# Neural-network predictions for possibly hypothetical materials

At the ML-r2SCAN level, the (001) facet of V4FeCu intermetallic (Imm2) shows a meta-GGA (r2SCAN) adsorption energy for *N of -2.79 eV.
At the ML model of the study of adsorption in HSE06+D4 (starting from r²SCAN's structures) level, the (111) surface of V5Ni4Pt (P4/mmm) shows an adsorption energy E_ads of CO calculated using HSE06 with the D4 dispersion correction of -2.68 eV.